Crystal, Symmetry, Theory, Debye characteristic temperature from the first moment of the phonon spectrum [K]
AlYTe3, C2/m, ML-r²SCAN+rVV10, 265
NbFePd4, Cmmm, ML-r²SCAN, 279
CrCa2BaN4, Pmn21, ML-r²SCAN, 669
ScTi2VO6, P1, ML-r²SCAN+U, 709